| formula | symmetry | functional | remark | result |
|---|---|---|---|---|
| Ba₁₅SrCa₂Pt₁₀Au₅ | Cmc2₁, orthorhombic | ML-r2SCAN | - | heat of formation -0.81 eV/atom |
| Cu₂MnF₆ | Cc, monoclinic | ML-r²SCAN+U | - | me* 10.6 mₑ |
| Ag(100)/KTaO₃(110) stack | - | ML-r²SCAN+rVV10 | this method failed a lab check | work of separation 0.64 J/m² |
| YPtGe₂ | I4/mmm, tetragonal | ML-r2SCAN | - | bare plasma frequency ωpl 4.24 eV |